Crystal & Functional & Remark & Predicted gap without tail states [eV] \\
\hline
non-crystalline Si$_{18}$As$_{19}$Te$_{52}$Se$_{11}$ & ML-HSE06 & a learned potential made the glass & 1.67 \\